Rough figures, taken from calculations and perturbed at random

crystal  space group  case  functional  remark  result
fcc Pt  -  diffusion of platinum-site vanadium via platinum vacancies  approximate r²SCAN  In r2SCAN the guest polarises the host, so that the supercell has 14 Bohr magnetons at the lowest form, and 4 at the saddle  3D migration barrier 1.63 eV
alpha-quartz SiO2  P3_221, trigonal  hydrogen at an interstitial site complexed with carbon at the oxygen position  approximate HSE  -  pairing energy for neutral defects (energy cost of separating the pair) 4.76 eV
wurtzite BeO  P6_3mc, hexagonal  fluorine at the oxygen position complexed with boron at the beryllium position  approximate HSE  B_Be–F_O can rearrange into a lower defect  pairing energy for B_Be^0 + F_O^+ ⇌ (B_Be-F_O)^+ (energy cost of separating the pair) 1.06 eV
monoclinic HfO2  P2_1/c, monoclinic  strontium at the hafnium position complexed with sulfur at the oxygen position  approximate HSE  -  (0/2+) CTL above the VBM 2.1 eV
beta-Ga2O3  C2/m  Ca on Ga's site next to Mg on Ga's site  approximate HSE  -  (2−/−) CTL above the VBM 1.14 eV
tungstenite (WS2)  P6_3/mmc, hexagonal  hydrogen at an interstitial site complexed with nitrogen at the sulfur position  approximate HSE  -  pairing energy for N_S^- + H_i^+ ⇌ (N_S-H_i)^0 (energy cost of separating the pair) 3.04 eV
HfZrO4  Pc, monoclinic  strontium at the hafnium position complexed with lanthanum at the hafnium position, ordered arrangement of the alloy atoms  approximate HSE  the host may rearrange around La_Hf–Sr_Hf(+2); the host may rearrange around La_Hf(+1); the host may rearrange around Sr_Hf(+1)  pairing energy for La_Hf^+ + Sr_Hf^+ ⇌ (La_Hf-Sr_Hf)^2+ (energy cost of separating the pair) 0.12 eV
diamond-cubic Si  -  interstitial cobalt (Co_i) diffusion, q = +1, unpaired electrons: 2  approximate r²SCAN  -  3D migration barrier 0.69 eV